La2AcBC2N (space group Cmcm) | ML-r²SCAN | modulus of elasticity in shear 45.9 GPa
LaAt3 (space group No. 63), at 300 K | ML-r²SCAN | lattice thermal conductivity without isotope scattering 1.00 W m-1 K-1
interface of In0.375Al0.125Ga0.5As0.8125P0.1875 with Ga0.5Al0.5As, coherently strained to (110)-oriented CdS0.3125Se0.6875 | ML-HSE06 with spin–orbit coupling (remark: this method failed a lab check) | valence band step from Al0.5Ga0.5As to In0.375Al0.125Ga0.5As0.8125P0.1875 0.05 eV
Al2AgNaSe4 (space group No. 82) | ML-r2SCAN+rVV10 | m_h* 1.82 m₀
Cu2AgPS4 (space group No. 31), S interstitial (S_i) | ML-DD-RSH-CAM (remark: further charges may be stable) | (+/0) donor level above the valence band 0.75 eV
Sc3CoIr8Os3 (space group I4/mmm) | ML-r²SCAN | intraband plasma frequency 3.75 eV
SrZrO3 (space group Pm-3m), Zr on Sr's site | ML-DD-RSH-CAM (remark: further charges may be stable) | (+/0) donor level above the valence band 5.65 eV
SrCdNi6O8 (space group P1) | ML-r²SCAN (remark: without LO-TO splitting) | highest optical phonon frequency at Γ 605 cm-1
Be3RaO4 (space group No. 190) | an ML model of an optimally tuned hybrid with spin-orbit coupling | estimated bandgap energy 6.56 eV
film of Ni3Sn4(001) [C2/m] on GeO2(100) [P42/mnm] | ML-r2SCAN+rVV10 (remark: this method failed a lab check) | work of interfacial separation 0.83 J/m^2
LiI(100) [Fm-3m]/PtS(112) [P42/mmc] junction | ML-r2SCAN+rVV10 with HSE06 band edges | valence band step from PtS to LiI -1.19 eV
GaAs0.3125Sb0.6875/In0.3125Al0.5625Ga0.125Sb on InAs(001) | ML-HSE06 with spin–orbit coupling (remark: this method failed a lab check) | valence band step from In0.3125Al0.5625Ga0.125Sb to GaAs0.3125Sb0.6875 0.06 eV